# Learned estimates of DFT results for materials that may not exist (not calculations)

monoclinic Cu₈Re₇NiIr₃ (C2, #5)
functional: ML-r2SCAN
estimated bandgap: 0.0 eV

hexagonal Sc₂MnAlBi (P6₃/mmc, #194)
functional: ML-r2SCAN+rVV10
estimated bandgap: 0.0 eV

trigonal KGd₃S₄F₂ (P3̄m1, #164)
functional: ML-r2SCAN+rVV10
estimated bandgap: 2.3 eV

orthorhombic Ga₆Cu₃Te₄Se₈ (F222, #22)
functional: ML-r2SCAN
estimated bandgap: 0.0 eV

cubic PtCuAl₂ (Fm3̄m, #225)
functional: ML-r2SCAN
estimated bandgap: 0.0 eV

monoclinic CsAgRe₂O₈ (C2/m, #12)
functional: ML-r2SCAN
estimated bandgap: 3.3 eV

orthorhombic Ca₄YScAl₂O₁₀ (Cmc2₁, #36)
functional: ML-r2SCAN
estimated bandgap: 4.6 eV

tetragonal ZrGa₃Pd₆Pt₆ (P4̄m2, #115)
functional: ML-r2SCAN
estimated bandgap: 0.0 eV